Calculated results with some random noise added

1. bixbyite In2O3, N on O's site: approximate HSE06 (remark: N_O(+5) may not be converged) ε(+5/+4) above the valence band maximum -0.15 eV
2. wurtzite AlN, Sc on Al's site next to interstitial N: approximate HSE06 -1/-3 thermodynamic level (from VBM) 4.82 eV